Zn₂Fe₁₁Ir₆Pt (C2/m, monoclinic) | ML-r²SCAN | reflectivity (650 nm) 57.5 %